YB2 on Si(001) | ML-r2SCAN with HSE06 band edges (remark: this method failed a lab check) | E_c − E_F at the interface: 0.4 eV
La2Ti2InSb2Ru4 in Fm-3m, cubic | ML-DFT-r2SCAN | shear modulus: 47 GPa
LaSiAsO6 in P-31c, temperature: 300 | ML-DFT-r2SCAN | directionally averaged lattice thermal conductivity κ_l at room temperature for a monoisotopic composition (Peierls–Boltzmann equation, r2SCAN): 11 W/m-K
CsRbLi2Br4 in C2, monoclinic | ML-r2SCAN and r2SCAN+rVV10 | electronic contribution to the dielectric constant: 2.6
InGaAs2(001) with a Pd2Ga overlayer | ML-DFT-r2SCAN | areal energy density of the interface: 0.8 J/m^2
WSe2(0001) [P63/mmc] grown on Ru(10-10) [P63/mmc] | ML-r2SCAN+rVV10 (remark: this method failed a lab check) | ideal work of separation (W_sep): 1.4 J/m^2
amorphous Ga52B22Si13Ca13 oxide | ML-DFT-r2SCAN (remark: a learned potential made the glass) | dielectric constant κ (static): 9
Hf2Cu (1 1 2) in I4/mcm, tetragonal | ML-DFT-PBEsol | vacuum work function: 3.8 eV
Sr3Ta5O15 in C2/m | ML-DFT-r2SCAN | compression modulus: 168 GPa
InGaAs2(100) [P-4m2] [zincblende (110)] grown on Bi2Se3(0001) [R-3m] | ML-r2SCAN+rVV10 (remark: this method failed a lab check) | ideal work of separation (W_sep): 0.3 J/m^2
IrSiTe in Pbca, orthorhombic | ML-DFT-r2SCAN | compression modulus: 150 GPa
Er5Lu5Ni2S12 in P21/c, monoclinic, at 300 K | ML-DFT-r2SCAN | isotopically pure lattice thermal conductivity: 2.3 W/m-K
Ba3GeP4 (1 0 0) in Pnma, orthorhombic, from the bulk band edges | ML-DFT-HSE06 | ionization potential: 3.6 eV
Co2Ni9Ga in P4/mmm, tetragonal | ML-DFT-r2SCAN | ΔH_f: -0.1 eV/atom
orthorhombic InVO4, chlorine on the oxygen site | ML-DFT-HSE06 (remark: further charges may be stable) | (+/0) CTL above the VBM: 2.8 eV
KBe2B3O7 in C2/c, (010) surface, from the bulk band edges | ML-DFT-r2SCAN | ionization potential: 7.0 eV